Machine-learning estimates, not calculations

{"compound": "rhombohedral RbSmSe2 (0001)/trigonal CaZn2As2 (0001)", "method": "estimated r2SCAN+rVV10", "W_sep [J/m2]": 0.3}
{"compound": "Fm-3m NbN(100) on Pm-3m LuMg(100)", "method": "estimated r2SCAN+rVV10", "W_sep [J/m2]": 2.5}
{"compound": "tetragonal Hf3Te2 (001)/hexagonal Ti3AlC2 (0001)", "method": "estimated r2SCAN+rVV10", "W_sep [J/m2]": 2.2}
{"compound": "Cmcm HfGe2(010) on C2/m TaAs2(20-1)", "method": "estimated r2SCAN+rVV10", "W_sep [J/m2]": 2.3}
{"compound": "tetragonal Hf3Ge2 (100)/tetragonal CdAs2 (110)", "method": "estimated r2SCAN+rVV10", "remark": "this method failed a lab check: work of separation", "W_sep [J/m2]": 2.1}
{"compound": "cubic Ti3InN (111)/trigonal La2O2Se (0001)", "method": "estimated r2SCAN+rVV10", "remark": "this method failed a lab check: work of separation", "W_sep [J/m2]": 1.7}
{"compound": "P63mc MoN(10-10) on Ibam SiS2(010)", "method": "estimated r2SCAN+rVV10", "remark": "this method failed a lab check: work of separation", "W_sep [J/m2]": 0.3}
{"compound": "P4/mmm BaNb4O6(001) on P42/mnm GeO2(100)", "method": "estimated r2SCAN+rVV10", "remark": "this method failed a lab check: work of separation", "W_sep [J/m2]": 1.4}